Q: What does ML-DFT (r2SCAN) give for a neutral missing S atom (VS) in zirconium sulfide Zr3S in No. 82 (sulfur-rich environment)?
A: The formation energy is 4.61 eV.

Q: What does ML-DFT (r2SCAN) give for a neutral missing Rh atom (VRh) in intermetallic RhBi2 in No. 205 (rhodium-rich environment)?
A: The formation energy is 1.01 eV.

Q: What does ML-DFT (r2SCAN) give for a neutral In vacancy in Zr2Ir3In2 in R-3m (In-rich)?
A: The formation energy is 1.99 eV.

Q: What does ML-DFT (r2SCAN) give for a neutral missing Fe atom (VFe) in lanthanum iron gold carbide La2FeAuC in No. 123 (iron-rich environment)?
A: The formation energy is 1.49 eV.

Q: What does ML-r2SCAN+rVV10 give for a neutral missing S atom (VS) in rubidium lithium lead sulfide RbLiPbS3 in No. 12 (sulfur-rich environment)?
A: The formation energy is 0.69 eV.

Q: What does ML-DFT (r2SCAN) give for a neutral missing Si atom (VSi) in Hg2SiS4 in No. 62 (silicon-rich environment)?
A: The formation energy is 3.64 eV.

Task: estimate the ML-DFT (r2SCAN) result for a neutral missing N atom (VN) in zirconium tantalum nitride Zr3TaN4 in No. 12 (nitrogen-rich environment).
Answer: formation energy 2.67 eV

Q: What does ML-DFT (r2SCAN) give for a neutral missing Pt atom (VPt) in manganese platinum telluride MnPt2Te6 in No. 12 (platinum-rich environment)?
A: The formation energy is 2.26 eV.

Task: estimate the ML-DFT (r2SCAN) result for a neutral missing P atom (VP) in titanium palladium phosphide TiPd2P4 in No. 70 (phosphorus-rich environment).
Answer: formation energy 1.27 eV

Task: estimate the ML-DFT (r2SCAN) result for a neutral missing O atom (VO) in scandium titanium oxide ScTiO4 in No. 13 (oxygen-rich environment).
Answer: formation energy 0.10 eV

Task: estimate the ML-DFT (r2SCAN) result for a neutral Sn vacancy in Y3Sn4 in C2/m (Sn-rich).
Answer: formation energy 1.10 eV

Task: estimate the ML-DFT (r2SCAN) result for a neutral O vacancy in MnNb2O6 in P-31m (O-rich).
Answer: formation energy 5.70 eV

Q: What does ML-DFT (r2SCAN) give for a neutral C vacancy in V2Al3C in P63/mmc (C-rich)?
A: The formation energy is 1.31 eV.

Task: estimate the ML-DFT (r2SCAN) result for a neutral missing N atom (VN) in NaBa5Si5N2 in No. 59 (nitrogen-rich environment).
Answer: formation energy 2.05 eV

Q: What does ML-DFT (r2SCAN) give for a neutral Fe vacancy in ScFeAu in Imma (Fe-rich)?
A: The formation energy is 1.25 eV.

Q: What does ML-DFT (r2SCAN) give for a neutral Pt vacancy in Pd5Pt4Bi in I4/mmm (Pt-rich)?
A: The formation energy is 0.53 eV.

Q: What does ML-DFT (r2SCAN) give for a neutral missing O atom (VO) in Zn3P4O6Br6 in No. 217 (oxygen-rich environment)?
A: The formation energy is 4.06 eV.

Q: What does ML-DFT (r2SCAN) give for a neutral O vacancy in Sr7W4O19 in P-1 (O-rich)?
A: The formation energy is 5.04 eV.

Q: What does ML-r2SCAN+rVV10 give for a neutral missing Pt atom (VPt) in 1T-platinum ditelluride (platinum-rich environment)?
A: The formation energy is 2.42 eV.

Q: What does ML-DFT (r2SCAN) give for a neutral missing Ba atom (VBa) in intermetallic Ba7Sr5Ca28Ni in No. 85 (barium-rich environment)?
A: The formation energy is 0.96 eV.

Q: What does ML-r2SCANh give for a neutral missing N atom (VN) in Al2SiN3 in No. 58 (nitrogen-rich environment)?
A: The formation energy is 5.09 eV.

Q: What does ML-DFT (r2SCAN) give for a neutral Cu vacancy in Hf2CuSb3 in P-4m2 (Cu-rich)?
A: The formation energy is 0.53 eV.

Q: What does ML-DFT (r2SCAN) give for a neutral Fe vacancy in CoFeRh4S8 in F-43m (Fe-rich)?
A: The formation energy is 1.29 eV.

Q: What does ML-r2SCAN+U give for a neutral missing F atom (VF) in thallium cadmium uranium fluoride Tl2CdUF8 in No. 119 (fluorine-rich environment)?
A: The formation energy is 4.83 eV.